Machine-learning estimates, not calculations

We ran surrogate r2SCAN+rVV10 on the tetragonal TiAl (101)/trigonal Li$_{2}$ZrF$_{6}$ (10$\bar{1}$0) interface (remark: this method failed a lab check: work of separation) and found that its W$_{sep}$ is 0.45 J/m2. We ran surrogate r2SCAN+rVV10 on Fm-3m GeTe(100) on C2/m BiS2(10-1) and found that its W$_{sep}$ is 0.71 J/m2. We ran surrogate r2SCAN+rVV10 on Pnma BaBr2(001) on R-3 ZnPtF6(01-12) and found that its W$_{sep}$ is 0.37 J/m2. We ran surrogate r2SCAN+rVV10 on the body-centered tetragonal In (101)/orthorhombic ScAlN$_{2}$ (100) [wurtzite (11-20)] interface (remark: this method failed a lab check: work of separation) and found that its W$_{sep}$ is 1.22 J/m2. When the tetragonal PbTiO$_{3}$ (100)/tetragonal BaCu$_{2}$O$_{2}$ (001) interface is calculated with surrogate r2SCAN+rVV10, the W$_{sep}$ is 2.54 J/m2. We ran surrogate r2SCAN+rVV10 on the α-Ta (111)/tetragonal TiAlN$_{2}$ (001) [rock salt (100)] interface and found that its W$_{sep}$ is 3.1 J/m2. When I-4 Ni3P(100) on Cmcm InBr(010) is calculated with surrogate r2SCAN+rVV10 (remark: this method failed a lab check: work of separation), the W$_{sep}$ is 1.28 J/m2. We ran surrogate r2SCAN+rVV10 on the PbFCl-type BaHCl (001)/cubic ZrO$_{2}$ (111) interface and found that its W$_{sep}$ is 0.39 J/m2. When the Ga (010)/N-ended ε-Fe2N-type Ta$_{2}$N (0001) interface is calculated with surrogate r2SCAN+rVV10 (remark: this method has passed no lab check, and failed one on pairs that react), the W$_{sep}$ is 1.58 J/m2. We ran surrogate r2SCAN+rVV10 on the B2 TbMg (110)/α-CdP$_{2}$ (110) interface (remark: this method failed a lab check: work of separation) and found that its W$_{sep}$ is 1.76 J/m2. When the cubic Co$_{2}$MnSi (111)/D03 Fe$_{3}$Al (111) interface is calculated with surrogate r2SCAN+rVV10, the W$_{sep}$ is 6.23 J/m2. When the tetragonal VNi$_{3}$ (101)/fluorite-type NiSi$_{2}$ (110) interface is calculated with surrogate r2SCAN+rVV10, the W$_{sep}$ is 4.16 J/m2.